All values below are estimates from a machine-learned model of what the named method would give, not calculations or measurements. Some random noise has been added.

We consider the vanadium interstitial at the junction of PdSi and Si(110) (remark: an idealized interface), for which the ML-estimated r2SCAN segregation energy per dopant atom is about -1.2 eV.
If ML-estimated r2SCAN is used for an interface between HfSi and SiGe(110) containing S at an interstitial site (remark: an idealized interface), the resulting minimum segregation energy (interface minus semiconductor interior, at the most favourable site) is about -3.4 eV.
ML-estimated r2SCAN | one Ni atom in an interstitial position at the junction of Zr2Cu and Si(111) (remark: an idealized interface) | segregation energy (minimum dopant energy over interface sites minus its energy within the semiconductor) | -1.9 eV
Next is the Fe interstitial at the SiGe(110) face beneath a layer of Ru2Si (remark: an idealized interface), where ML-estimated r2SCAN puts the segregation energy per dopant atom at -1.56 eV.
Next is the Na interstitial at the boundary between Si(111) and a film of Nb3Ge (remark: an idealized interface), where ML-estimated r2SCAN puts the segregation energy (negative when the best interface site is more stable than a site inside the semiconductor) at -2.1 eV.
Going by ML-estimated r2SCAN, the best-site segregation energy for interstitial Pt at the interface between Ta (bcc) and SiGe(110) (remark: an idealized interface) should be about -2.4 eV.
We report the ML-estimated r2SCAN energy of segregation (dopant at the optimal interface site minus dopant in the semiconductor) for the Li_i defect sitting between the La2Ni3 film and the Si(110) surface (remark: an idealized interface) as -0.55 eV.
Here the bulk-to-interface segregation energy for LaTe on SiGe(001) with one Zr atom in an interstitial position at the interface (remark: an idealized interface) is given by ML-estimated r2SCAN as -1.8 eV.
Question: For an extra Au atom between lattice sites at an interface site in the Mo3Ge/Si(001) stack (remark: an idealized interface), what is the solute segregation energy (energy with the dopant at its preferred interface site less that with it in the semiconductor) in ML-estimated r2SCAN? Answer: about -2.53 eV.
